Estimates, from a fitted model

For each compound: ML-estimated band gap [electron volts]; ML-estimated mean atomic volume [Å³ per atom]; ML-estimated enthalpy of formation [eV/atom]
Ba0.9Sr0.1Ge2 | 0.92 28.4 -0.60
Ga1.56HgB0.44Se4 | 2.05 24.1 -0.53
I3Ir9Nd2O15 | 1.32 14.89 -1.23
SmHf2FeO7 | 2.27 12.20 -3.31
YGaPtO5 | 2.53 11.97 -2.22
Fe0.07Ga1.93O3 | 4.34 10.54 -2.22
K0.1Rb0.9Ho2Ag3Te5 | 1.25 30.2 -0.97
AlCoBO4 | 3.89 8.82 -2.60